# Surrogate-model predictions for materials that may not exist

- InAg3Rb2 (Pmma): ML-r²SCAN plasma frequency 2.03 eV
- Co2BaGe2 (I4/mmm): ML-r²SCAN (remark: without LO-TO splitting) top optical phonon 272 cm-1
- a-Nb0.1C0.9 (ρ = 3.347 g/cm³): ML-r2SCAN+rVV10 (remark: a learned potential made the glass) Young's modulus 664 GPa
- (100)-oriented FeSbO4 surface (I4_1md): ML-r2SCAN+U ionization energy 7.59 eV
- Cu4SrCdAs4O16 (I-42d): ML-r²SCAN hole mass 11.8 m_e
- InZnCsTe3 (Cm), Cr-on-Zn substitution: ML-r2SCAN+rVV10 with HSE06 band edges (remark: further charges may be stable) transition level above valence band (0/-1) 1.15 eV
- Li2CdTiO4 (P4122): ML-r²SCAN hole mass 1.99 m_e
- Tc(10-11) (P6_3/mmc) deposited on MnO(100) (Fm-3m): ML-r2SCAN+rVV10 with HSE06 band edges (remark: this method failed a lab check) electron barrier 1.19 eV
- (101)-oriented Cu4CaP2 surface (P4_2/mnm): ML-r²SCAN adsorption energy of N by r2SCAN 0.64 eV
- CaPb2SnSe4 (Imma): ML-r2SCAN+rVV10 bulk modulus 54 GPa
- (13-3)-oriented Sn3CdV2P6O24 surface (Pc), from the bulk band edges: ML-r2SCAN+U ionization energy 6.67 eV
- (310)-oriented Nb4Hf5C8 surface (I4/m): ML-r²SCAN surface energy 1.97 J/m2
- AgNi deposited on Al2O3, with 2 O/nm² at the interface: ML-r²SCAN (remark: a learned potential made the glass) unrelaxed work of separation 1.46 J/m²
- Al3Mo deposited on SiO2: ML-r²SCAN (remark: a learned potential made the glass; this method failed a lab check) effective work function 4.00 eV
- amorphous As79Al21 oxynitride with 40% N: ML-r²SCAN (remark: a learned potential made the glass) formation energy -1.44 eV/atom
- Cr7Mo6 (P-62c): ML-r²SCAN shear modulus 90 GPa